Crystal; Theory; Remark; Density [g/cm³]
glassy bismuth barium oxide (Bi0.63Ba0.37O1.315); ML-r2SCAN+rVV10; a learned potential made the glass; 6.97
glassy tin indium zirconium germanium oxide (Sn0.44In0.28Zr0.19Ge0.09O1.86); ML-r2SCAN+rVV10; a learned potential made the glass; 6.26